monoclinic K3AlO3 (C2/m) | an ML model of an optimally tuned hybrid with spin-orbit coupling | estimated band gap 6.46 eV
MgMoNi6 (Pmm2) | ML-r2SCAN | plasma frequency 2.65 eV
triclinic Zn3(PO4)2 (110) (P-1) | ML-PBEsol | ionization potential 7.52 eV
I4/mcm Hf2Si(001) on Pmn21 Cu2CdSiS4(110) | ML-r2SCAN+rVV10 (remark: this method failed a lab check) | work of separation 2.34 J/m²
rhombohedral As (R-3m), isolated Si solute atom | ML-r2SCAN+rVV10 | heat of solution from its element 0.36 eV
rhombohedral BaCa3SnSi (R-3m) | ML-HSE06 | energy of formation -0.58 eV per atom
rhombohedral Ca2LaSbO6 (R-3) | ML-r2SCAN | mean electron mass 0.62 electron masses
BaTixGe1−xO3 (x = 0.5)/BaSnO3 interface on BaTi0.5Ge0.5O3(001) | an ML model of a dielectric-dependent hybrid + spin-orbit coupling (remark: this method failed a lab check) | hole barrier from the first layer into the second 0.77 eV